Surrogate-model predictions

crystal & method & remark & work of separation [J/m^2] \\
\hline
SrSn (001)/BiCuS$_{2}$ (001) interface & estimated r²SCAN+rVV10 & this method failed a lab check: work of separation & 1.05 \\
β-Co (111)/ZrB$_{12}$ (111) interface & estimated r²SCAN+rVV10 & - & 5.56 \\
YGe$_{3}$ (021)/PaIr$_{3}$ (110) interface & estimated r²SCAN+rVV10 & - & 3.93 \\
Pa (110)/InBi (102) interface & estimated r²SCAN+rVV10 & - & 1.78 \\
Cmce LaOS(110) on R-3m CdCN2(11-20) & estimated r²SCAN+rVV10 & - & 0.8 \\
C2/m As2Te3(001) on Fd-3m Gd2Sn2O7(110) & estimated r²SCAN+rVV10 & - & 0.42 \\
Tc (0001)/CaMg$_{2}$N$_{2}$ (0001) interface & estimated r²SCAN+rVV10 & this method failed a lab check: work of separation & 2.01 \\
ScPt$_{3}$ (100)/Au (100) interface & estimated r²SCAN+rVV10 & - & 3.92 \\
Im-3m Na(100) on Pm-3m MgPd(110) & estimated r²SCAN+rVV10 & - & 1.02 \\
Ca (111)/TbHg (111) interface & estimated r²SCAN+rVV10 & - & 1.57 \\
Sn$_{2}$S$_{3}$ (101)/CsO (010) interface & estimated r²SCAN+rVV10 & - & 0.34 \\
Fm-3m HfN(100) on P4/nmm LaSF(001) & estimated r²SCAN+rVV10 & this method failed a lab check: work of separation & 1.14 \\